Surrogate-model predictions

When diffusion of C-site F via C vacancies in 4H-silicon carbide (No. 186) (singly negative) is calculated with surrogate DFT-HSE06, the migration barrier is 3.74 eV.
When K migration by the vacancy mechanism in Al2O3 (R-3c) (corundum, on Al's site, paired with a vacancy of Al, charge -5) is calculated with surrogate DFT-r2SCAN, the migration barrier is 2.64 eV.
We ran ML-DFT-r2SCAN on diffusion of Zn-site Sr via Zn vacancies in zinc oxide (doubly negative) and found that its migration barrier is 1.42 eV.
When diffusion of Cd-site Ge via Cd vacancies in cadmium telluride (doubly negative) is calculated with estimated DFT-HSE06, the migration barrier is 1.53 eV.
We ran ML-predicted DFT-r2SCAN on Au interstitial migration in rhombohedral lithium tantalate (No. 161) (triply positive) and found that its migration barrier is 2.04 eV.
We ran surrogate DFT-r2SCAN on Pd interstitial migration in bixbyite yttrium oxide (No. 206) (singly positive) and found that its migration barrier is 0.85 eV.
We ran ML-predicted DFT-r2SCAN on Sn migration by the vacancy mechanism in Ag (Fm-3m) (fcc, on Ag's site, paired with a vacancy of Ag) and found that its migration barrier is 0.62 eV.
We ran ML-predicted DFT-HSE06 on Zn interstitial migration in aluminum arsenide (net charge 0) and found that its migration barrier is 0.88 eV.
When Pd interstitial migration in magnesium oxide (singly positive) is calculated with ML-estimated DFT-r2SCAN, the migration barrier is 0.5 eV.